Machine-learning estimates, not calculations

SiGe, Mn interstitial in the -1 charge state, ordered zinc-blende | surrogate r2SCAN | rate-limiting migration barrier: 0.72 eV
wurtzite BeO, +3 state of the interstitial In atom | ML-r2SCAN | migration barrier: 1.71 eV
ZrO2, interstitial Mg atoms in charge state +2, tetragonal | ML-r2SCAN | migration barrier: 2.06 eV
GeO2 in P3121, +3 state of the Y interstitial, α-quartz | ML-predicted r2SCAN | migration barrier: 0.56 eV
ZnSe in F-43m, C_i with charge -2, zinc-blende | ML-r2SCAN | activation energy for migration: 1.01 eV
TiO2 in I41/amd, vacancy-assisted Zn on Ti sites (with V_Ti) with charge -4, anatase | surrogate r2SCAN | migration barrier: 2.29 eV
ZnTe, interstitial Sn atom carrying total charge +4, zinc-blende | surrogate HSE06 | migration barrier: 1.58 eV
WSe2 in P63/mmc, +2 state of Ru(i), bulk 2H | estimated HSE06 | diffusion barrier: 1.49 eV
AlN, Sc interstitial with charge +1, wurtzite | estimated r2SCAN | kinetic barrier to long-range diffusion: 1.8 eV
GaSb in F-43m, 0 state of the interstitial Pd atom, zinc-blende | ML-predicted r2SCAN | hopping barrier for long-range diffusion: 0.32 eV
rutile SnO2, vacancy-mediated Fe_Sn (V_Sn partner), q = -5 | ML-estimated HSE06 | kinetic barrier to long-range diffusion: 2.14 eV
Sc2O3, Fe(Sc) diffusing via V(Sc) in charge state -3, bixbyite | estimated r2SCAN | diffusion barrier: 2.29 eV